Surrogate-model predictions

1. zinc-blende GaP (F-43m), complex of a Be atom occupying a Ga site and a Be_i interstitial: ML-predicted HSE06 neutral complex dissociation energy 1.79 eV
2. wurtzite GaN, substitutional Y on the Ga sublattice paired with an extra, interstitial F atom: ML-estimated HSE06 binding energy when E_F lies at the conduction band's bottom 0.76 eV
3. hexagonal La2O3, P_O-V_O pair in the +1 charge state: ML-r2SCAN kinetic barrier to long-range diffusion 1.47 eV
4. CuAu-type InGaAs2, Ti occupying one Ga site directly beside W substituting for Ga, an ordered alloy: estimated HSE06 binding energy (positive if they attract) (Fermi level at the valence band's top) -0.46 eV
5. InGaZnO4 (P2/m), Mn occupying one In site paired with the Ag-on-Zn substitution at nearest-neighbour distance, an ordered alloy: estimated HSE06 (remark: shallow levels aren't counted) ε(0/-1) referenced to the valence band edge 1.27 eV
6. wurtzite ZnO, Zn interstitial directly beside substitutional Ga on the Zn site: estimated HSE06 binding energy in the neutral charge state -0.55 eV
7. GaAs (F-43m), O migration by the interstitial mechanism, zinc-blende, charge 0: ML-estimated HSE06 diffusion barrier 2.07 eV
8. zinc-blende ZnSe, Hf(i)(0): ML-HSE06 energy barrier for diffusion (excluding formation) 1.33 eV